| Compound | Space group | Case | Theory | γ_surf [J/m2] |
|---|---|---|---|---|
| AcPtSb | P63/mmc | (10-10) surface | ML-DFT (r2SCAN) | 1.11 |